Estimates for ideal, clean interfaces

lead(111)–Li-terminated lithium aluminate (101) interface
functional: estimated r²SCAN+rVV10
remark: this method failed a lab check: a work of adhesion's change between two substrates
work of separation: 0.35 J/m²

Fd-3m Bi2Ru2O7(111) on P-3m1 CaMg2As2(0001)
functional: estimated r²SCAN+rVV10
remark: this method failed a lab check: work of separation
work of separation: 1.75 J/m²

Ca3BiN(110) (Pm-3m) covered by aluminum(111) (Fm-3m)
functional: estimated r²SCAN+rVV10
remark: this method failed a lab check: work of separation
work of separation: 0.86 J/m²

I41/amd WB(001) on Immm K2PtS2(001)
functional: estimated r²SCAN+rVV10
remark: this method failed a lab check: work of separation
work of separation: 0.47 J/m²